Estimated by a model fitted to DFT

Al3Sc(111) on SiO2(101) (α-cristobalite structure) by surrogate r2SCAN+rVV10 (remark: this method failed a lab check: a work of adhesion's change between two substrates) -> work of separation 0.29 J/m2
TaSi₂(101̄1)/TaGe₂(101̄1) stack by surrogate r2SCAN+rVV10 -> work of separation 3.94 J/m2
ZnSnSb₂(110)/MgSe₂(110) stack by surrogate r2SCAN+rVV10 -> work of separation 0.85 J/m2
Pmmn Cu3Al(100) on P63/mmc InSe(0001) by surrogate r2SCAN+rVV10 (remark: this method failed a lab check: work of separation) -> work of separation 0.52 J/m2
Ag₃Sn(001)/Ca₂Si(001) stack by surrogate r2SCAN+rVV10 (remark: this method failed a lab check: work of separation) -> work of separation 1.35 J/m2
Fm-3m PrH2(110) on Im-3m Mo(110) by surrogate r2SCAN+rVV10 -> work of separation 2.53 J/m2
Fm-3m Cu(111) on Fm-3m AcH2(111) by surrogate r2SCAN+rVV10 -> work of separation 2.01 J/m2
RbIO₃(112̄0)/CaCd₂P₂(0001) stack by surrogate r2SCAN+rVV10 -> work of separation 0.52 J/m2
R32 Ni3S2(10-11) on Fd-3m HfW2(100) by surrogate r2SCAN+rVV10 -> work of separation 3.66 J/m2
Pnma LaYO3(001) on F-43m SiC(110) by surrogate r2SCAN+rVV10 -> work of separation 2.47 J/m2
Pb(111)/NbIr₃(100) stack by surrogate r2SCAN+rVV10 -> work of separation 3.21 J/m2
YB₆(110)/Ba₂ZrO₄(001) stack by surrogate r2SCAN+rVV10 (remark: this method failed a lab check: work of separation) -> work of separation 1.27 J/m2
P4/nmm TaMoN(001) on Pnnm CaCl2(100) by surrogate r2SCAN+rVV10 (remark: this method failed a lab check: work of separation) -> work of separation 0.43 J/m2
I4/mcm Ta2B(001) on F-43m CdS(110) by surrogate r2SCAN+rVV10 (remark: this method failed a lab check: work of separation) -> work of separation 2.38 J/m2
LaRh₂(110)/LuNiSb(110) stack by surrogate r2SCAN+rVV10 (remark: this method failed a lab check: work of separation) -> work of separation 2.6 J/m2
Ti₅Si₃(101̄0)/BeF₂(101̄1) stack by surrogate r2SCAN+rVV10 (remark: this method failed a lab check: work of separation) -> work of separation 1.32 J/m2
CaSe(100)/InSb(100) stack by surrogate r2SCAN+rVV10 -> work of separation 0.39 J/m2
TbMg(110)/BaF₂(110) stack by surrogate r2SCAN+rVV10 (remark: this method failed a lab check: work of separation) -> work of separation 0.72 J/m2
SmRh(110)/Al(111) stack by surrogate r2SCAN+rVV10 -> work of separation 2.8 J/m2
P6422 TaSi2(10-10) on I41/amd TbAsO4(100) by surrogate r2SCAN+rVV10 (remark: this method failed a lab check: work of separation) -> work of separation 1.55 J/m2
MgPdF₆(011̄2)/Li₂CN₂(101) stack by surrogate r2SCAN+rVV10 -> work of separation 0.75 J/m2
TaAs₂(101̄)/α-W(110) stack by surrogate r2SCAN+rVV10 -> work of separation 3.09 J/m2
Ti₂GaN(0001)/Fe₂O₃(0001) stack by surrogate r2SCAN+rVV10 (remark: this method failed a lab check: work of separation) -> work of separation 3.91 J/m2
Rh(110)/AuZn(100) stack by surrogate r2SCAN+rVV10 -> work of separation 4.34 J/m2